Predictions of a model fitted to DFT for materials that may not exist (not first-principles results)

With ML-RPBE, we obtain for the HfZr₄Ni₅GeP₅(11-20) surface [#156] an adsorption energy of H by RPBE of -0.8 eV. With ML-r²SCAN with hybrid band edges, we obtain for a Si₃Ge channel with a Ta₀.₇La₀.₃O₂.₂ dielectric (remark: a learned potential made the glass; this method failed a lab check) an electron barrier of 1.3 eV. Calculations on zinc antimonide (Zn₂₀Sb₇) [#148] with ML-r²SCAN+rVV10 yield a bulk modulus of 62 GPa. With ML-r²SCAN+U, we obtain for paired Ca-on-Si and Si-on-Ca antisites in dicalcium silicate [#70] (charge: 0) an energy to exchange two nearby atoms of 5.5 eV. Calculations on Ti₃Nb₁₄Ge₃C₄ [#174] with ML-DFT (r2SCAN) yield an estimated band gap of 0.0 eV. Calculations on the (111) face of niobium iron germanide (NbFeGe) [#62] with ML-DFT (r2SCAN) yield a work function of 4.3 eV. With ML-r²SCAN+rVV10 with HSE06 band edges, we obtain for Ni(100)/1L-α-In₂Se₃ (octahedral In down) (remark: this method failed a lab check) an electron barrier of 0.0 eV. With ML-DFT (r2SCAN), we obtain for amorphous Ni34W38N22Si6 (remark: a learned potential made the glass; the modulus is about 15% above a fully relaxed glass's) a Young's modulus of 180 GPa. With ML-r²SCAN+rVV10, we obtain for Sn in dilute solid solution in carbon [#194] a heat of solution from its element of 7.3 eV. With ML-r²SCAN+U on a learned potential's paths, we obtain for Cu interstitial migration in CuVSi₂O₆ [#15] (ion charge: 1, path: the easiest) a migration barrier of 0.4 eV. With ML-DFT (r2SCAN), we obtain for intermetallic In₂RhBi₃Ga₄ [#115] a shear modulus of 12 GPa. With ML-DFT (r2SCAN), we obtain for BiAsS₃ [#14] a hole mass of 1.1 m_e. Calculations on glassy La₁₆Hf₁₃.₆Si₉.₃O₄₃.₃N₁₇.₇ with ML-r²SCAN with HSE06's shift (remark: a learned potential made the glass; this method failed a lab check) yield an estimated Tauc gap of 3.9 eV. Calculations on EuTiO3Cl [C2/m] with ML-hybrid DFT (HSE06) yield an estimated band gap of 3.1 eV. With ML-r²SCAN+rVV10, we obtain for a cubic ZrRu(110)/SrCu₂S₂(100) [Pnma] junction, lattice match 2 (remark: this method failed a lab check) a work of separation of 2.7 J/m². Calculations on MnSi in contact with H-terminated diamond(111) with ML-r²SCAN with HSE06 band edges (remark: this method failed a lab check) yield an electron barrier of 4.9 eV.